# Approximate values from a learned model for known or invented materials

C28H32CdO9 (space group C2) by ML-r2SCAN → electronic dielectric permittivity ε_el (r2SCAN meta-GGA) 2.69